Estimates, from a fitted model

Columns: ML-estimated formation energy [eV/atom]; ML-estimated melting point [kelvin]; ML-estimated thermal conductivity [W/mK]
tantalum niobium arsenide Ta0.9Nb0.1As0.83 is -0.56 2100 5.2
Ca3AsF3 is -3.17 1700 3.4
Ce4Y5 intermetallic is -0.05 1100 9
strontium nitride Sr3N is -0.51 1000 30
K2Se5 is -0.63 620 0.9
thallium europium fluoride TlEuF4 is -3.32 1100 1.6
P2SeS2 is -0.21 550 2.3
Ba2NdCl7 is -2.85 1100 0.71
rubidium strontium lithium hydride RbSrLiH4 is -0.46 830 2.0
Li3Tl4AgS6Se2 is -0.56 790 0.51
Pd10Hf7 intermetallic is -0.81 1800 9
Ir4Rh intermetallic (I4/m, No. 87) is 0.00 2400 120
barium sodium oxide BaNa2O2 is -2.07 1600 3.5
Tl2O5 is -0.44 880 2.5
TeMo3S7I6 is -0.38 690 1.0
Ga2Rh intermetallic is -0.57 1200 22
rubidium sodium yttrium chloride Rb2NaYCl6 is -2.45 1000 1.0
praseodymium hydride PrH3 is -0.60 1400 4.6
SiW (I41/amd, No. 141) is -0.22 2400 26
P63/mcm Gd5In3 is -0.55 1500 3.3
barium sulfide Ba3S4 is -2.06 1500 1.0
potassium indium arsenide K3InAs2 is -0.56 990 1.3
samarium chromium telluride Sm0.121Cr1.089Te2 (P-3, No. 147) is -0.47 1300 1.3
manganese copper chloride Mn3CuCl8 is -1.38 820 2.0